Task: estimate the ML-DFT (r2SCAN) result for the Ga3Cu5 (100) surface in Cmmm.
Answer: r²SCAN adsorption energy of O 0.49 eV

Q: What does ML-RPBE give for the NbTiMnSe4 (001) surface in P1?
A: The RPBE adsorption energy of O is -0.56 eV.

Task: estimate the ML-RPBE result for the (111) facet of barium fluoride (BaF2) in Fm-3m.
Answer: RPBE adsorption energy of N 3.24 eV

Task: estimate the ML model of the study of adsorption in HSE06+D4 (starting from r2SCAN's structures) result for the (100) facet of zinc aluminum selenide (ZnAl2Se4) in I-4.
Answer: hydrogen adsorption energy E_ads at the HSE06-D4 level 0.60 eV